rhombohedral RbSmSe2(0001)/trigonal SiO2(01-11) interface
functional: ML-r²SCAN+rVV10 with HSE06 band edges
remark: 4f levels left out
valence offset (film less substrate): 6.62 eV